Estimates, from a fitted model

# ML-estimated mean atomic volume [Å³]; ML-estimated room-temperature thermal conductivity [W/(m K)]; ML-estimated Debye temperature [kelvin]; ML-estimated bulk modulus [GPa]
Sr4LuZn6B7O22 is 12.0 2.0 379 81
Gd2Fe2Sn is 21 4.6 250 71
potassium thioarsenate (K3AsS4) is 28 1.2 198 18.6
SrSc2Ga2SiN6 is 12.4 3.6 558 152
HgH10C6S4Cl2O2 is 13.3 1.0 205 11.6
NaIn2F6 is 14.4 2.4 286 51
CdPbBr6 [R-3m] is 32 0.45 124 18.1
V0.6Nb0.4 [Im-3m] is 15.6 22 313 163